Properties predicted by machine learning for materials that may not exist:

| Crystal | Symmetry | Theory | Remark | Highest-frequency Γ mode without LO–TO splitting [cm⁻¹] |
|---|---|---|---|---|
| Al3BeP3S | Pmn2_1 | ML-HSEsol | without LO-TO splitting | 576 |